Estimated by a model fitted to DFT

{"formula": "4H-SiC", "sg": "P63mc", "case": "Zr_C-V_Si complex", "xc": "surrogate HSE06", "binding energy (positive if they attract) (Zr_C(0) + v_Si(0) → Zr_C–v_Si(0)) [eV]": 5.08}
{"formula": "monoclinic HfO2", "case": "complex of F on the O site and La at a Hf site", "xc": "ML-estimated HSE06", "binding energy for F_O(-1) + La_Hf(-1) → F_O–La_Hf(-2) [eV]": 0.54}
{"formula": "monoclinic ZrO2", "case": "interstitial chlorine beside substitutional yttrium on the zirconium sublattice", "xc": "ML-estimated HSE06", "remark": "shallow levels aren't counted", "+2/+1 ionization level above the VBM [eV]": 0.52}
{"formula": "ZB InP", "case": "Ga_P-H_i complex", "xc": "ML-predicted HSE06", "binding energy of the neutral pair [eV]": 1.63}
{"formula": "beta-Ga2O3", "sg": "C2/m", "case": "first-neighbour pair formed by the La_Ga substitutional defect and substitutional Fe on the Ga site", "xc": "ML-predicted HSE06", "binding energy with pair and constituents neutral [eV]": 0.1}
{"formula": "diamond cubic Si", "sg": "Fd-3m", "case": "Zn on Si's site next to interstitial vanadium (V, which isn't a vacancy)", "xc": "ML-HSE", "pairing energy for (Zn_Si-vanadium_i)^+ from Zn_Si^- + vanadium_i^2+ (positive = bound) [eV]": 1.96}
{"formula": "wurtzite AlN", "case": "Hf on Al's site next to Na on Al's site", "xc": "ML-predicted HSE06", "binding energy when E_F lies at the valence band's top [eV]": -0.05}
{"formula": "α-quartz SiO2", "sg": "P3221", "case": "Mg_Si substitutional defect paired with one N atom in an interstitial position at nearest-neighbour distance", "xc": "ML-estimated HSE06", "remark": "shallow levels aren't counted", "ε(-2/-3) referenced to the valence band edge [eV]": 5.88}
{"formula": "HfZrO4", "sg": "Pc", "case": "nearest-neighbor pair of Ca in place of one Hf atom and Al substituting for Zr, an ordered alloy", "xc": "ML-estimated HSE06", "binding energy with pair and constituents neutral [eV]": 1.17}
{"formula": "diamond-cubic Ge", "sg": "Fd-3m", "case": "Li at an interstitial site with the K interstitial as its nearest neighbour", "xc": "surrogate HSE06", "neutral complex dissociation energy [eV]": -0.16}
{"formula": "Al2O3", "sg": "R-3c", "case": "vacancy-mediated Ba diffusion, corundum, on Al's site, paired with a vacancy of Al, charge -4", "xc": "ML-estimated r2SCAN", "migration enthalpy [eV]": 2.76}
{"formula": "bixbyite In2O3", "case": "gallium atom occupying an indium site next to interstitial cobalt", "xc": "surrogate HSE06", "binding energy (positive if they attract) (Ga_In(0) + Co_i(+1) → Ga_In–Co_i(+1)) [eV]": 0.29}